compound	symmetry	method	remark	result
rhombohedral TlK2CsCl4	R3m, #160	ML-r²SCAN+rVV10	-	formation energy -1.99 eV per atom
crystalline MoTaC2 gate electrode on a-Al2O3	-	ML-r²SCAN	a learned potential made the glass	unrelaxed work of separation 1.16 J/m²